Machine-learning estimates, not calculations

formula  space group  system  theory  E$_b$ for (F$_{O}$-Cu$_{i}$)$^{+2}$ from F$_{O}^{+1}$ + Cu$_{i}^{+1}$ (positive if bound) [eV]
monoclinic HfO2  P21/c  F on O's site next to interstitial Cu  ML-DFT-HSE06  -0.09